Machine-learning estimates, not calculations

1. I4/mcm Ta2B(101) on C2/m Pt3Si(10-1): ML-r2SCAN+rVV10 interfacial work of separation 5.49 J/m^2
2. Pnma Ca2Ge(100) on P63/mmc WSe2(0001): ML-r2SCAN+rVV10 interfacial work of separation 0.65 J/m^2
3. NbB(001) with a Pd$_3$S(110) overlayer: ML-r2SCAN+rVV10 interfacial work of separation 4.17 J/m^2
4. Ru(10$\bar{1}$1) with a SrAg$_5$(11$\bar{2}$1) overlayer: ML-r2SCAN+rVV10 interfacial work of separation 2.79 J/m^2
5. TiSi(001) with an Ac(110) overlayer: ML-r2SCAN+rVV10 interfacial work of separation 1.9 J/m^2
6. GaAs(110) with a TaP(001) overlayer: ML-r2SCAN+rVV10 (remark: this method failed a lab check: work of separation) interfacial work of separation 2.99 J/m^2
7. MgTiO$_3$(01$\bar{1}$2) with a Si$_2$N$_2$O(110) overlayer: ML-r2SCAN+rVV10 interfacial work of separation 2.79 J/m^2
8. Li(110)/corundum-structured Al$_2$O$_3$(11$\bar{2}$0) interface: ML-r2SCAN+rVV10 (remark: this method failed a lab check: a work of adhesion's change between two substrates) interfacial work of separation 1.5 J/m^2
9. Sr(10$\bar{1}$0) with an YZn(100) overlayer: ML-r2SCAN+rVV10 interfacial work of separation 1.59 J/m^2
10. TaNi$_3$(010) with a PrCd(100) overlayer: ML-r2SCAN+rVV10 interfacial work of separation 3.65 J/m^2
11. Tl(0001) on TiO2(001) (brookite structure): ML-r2SCAN+rVV10 (remark: this method failed a lab check: a work of adhesion's change between two substrates) interfacial work of separation 0.5 J/m^2
12. P42/mnm ZnF2(110) on F-43m SiC(110): ML-r2SCAN+rVV10 interfacial work of separation 2.43 J/m^2
13. NaYS$_2$(0001) with a NiAl(111) overlayer: ML-r2SCAN+rVV10 (remark: this method failed a lab check: work of separation) interfacial work of separation 1.14 J/m^2
14. Ta(100) with a MgAg(111) overlayer: ML-r2SCAN+rVV10 interfacial work of separation 3.06 J/m^2
15. Fe(110) with a BaMoO$_3$(100) overlayer: ML-r2SCAN+rVV10 interfacial work of separation 2.84 J/m^2
16. hexagonal CdSe(0001)B with a Nb$_2$GaC(0001) overlayer: ML-r2SCAN+rVV10 (remark: this method failed a lab check: work of separation) interfacial work of separation 3.18 J/m^2
17. ZrGe$_2$(010) with a VNi$_3$(001) overlayer: ML-r2SCAN+rVV10 interfacial work of separation 3.9 J/m^2
18. ZrTe$_2$(0001) with a RhSi(111) overlayer: ML-r2SCAN+rVV10 interfacial work of separation 1.46 J/m^2
19. cubic C(111) with a TiC(100) overlayer: ML-r2SCAN+rVV10 (remark: this method failed a lab check: work of separation) interfacial work of separation 4.03 J/m^2
20. I4/mmm HfH2(101) on Cm AlGa3N4(010) [wurtzite (11-20)]: ML-r2SCAN+rVV10 (remark: this method failed a lab check: work of separation) interfacial work of separation 1.99 J/m^2
21. Pnma IrSi(010) on Pmmn Cu3Sn(001): ML-r2SCAN+rVV10 interfacial work of separation 2.41 J/m^2
22. Ti(0001) with a Ti$_2$GaC(0001) overlayer: ML-r2SCAN+rVV10 interfacial work of separation 4.39 J/m^2
23. KI(100) with a ScRh$_3$(100) overlayer: ML-r2SCAN+rVV10 (remark: this method failed a lab check: work of separation) interfacial work of separation 0.78 J/m^2
24. SrZrN$_2$(10$\bar{1}$4) with a Li$_2$AgSb(110) overlayer: ML-r2SCAN+rVV10 interfacial work of separation 0.84 J/m^2
25. TiO(20$\bar{1}$) with a Nb(111) overlayer: ML-r2SCAN+rVV10 interfacial work of separation 2.62 J/m^2
26. Rb$_2$PbCl$_6$(110) with a Ta$_5$Si$_3$(110) overlayer: ML-r2SCAN+rVV10 (remark: this method failed a lab check: work of separation) interfacial work of separation 2.31 J/m^2
27. P6/mmm YSi2(10-10) on P-4m2 CdZnTe2(001) [zincblende (100)]: ML-r2SCAN+rVV10 (remark: this method failed a lab check: work of separation) interfacial work of separation 0.57 J/m^2
28. Ag$_2$ZnSnS$_4$(001) with a Ta$_2$Se(001) overlayer: ML-r2SCAN+rVV10 (remark: this method failed a lab check: work of separation) interfacial work of separation 0.45 J/m^2
29. ScF$_3$(110) with an YScO$_3$(001) overlayer: ML-r2SCAN+rVV10 interfacial work of separation 2.4 J/m^2
30. AlF$_3$(0001) with a Pd$_3$Sn(111) overlayer: ML-r2SCAN+rVV10 (remark: this method failed a lab check: work of separation) interfacial work of separation 0.38 J/m^2
31. P-43m Cu3NbSe4(110) on Fd-3m Ge(110): ML-r2SCAN+rVV10 interfacial work of separation 0.99 J/m^2
32. NiBr$_2$(0001) with a Hf$_2$Si(101) overlayer: ML-r2SCAN+rVV10 (remark: this method failed a lab check: work of separation) interfacial work of separation 0.59 J/m^2